Calculated results with some random noise added

- wurtzite ZnO, V_Zn defect in the first coordination shell of the V_Zn defect: approximate HSE06 (remark: v_Zn–v_Zn(-4) may not be converged) E(-3/-4) − E_VBM 2.91 eV
- wurtzite AlN, Ca_Al-V_N complex: approximate HSE06 binding energy of the 0 complex 1.36 eV
- monoclinic ZrO2, N replacing an O atom next to Ti in place of one Zr atom: approximate HSE06 transition level below conduction band (+4/+3) 4.31 eV
- hafnon (HfSiO4), substitutional Si on the Hf site in the first coordination shell of a single Si atom replacing Hf: approximate HSE06 transition level above valence band (0/-2) 4.33 eV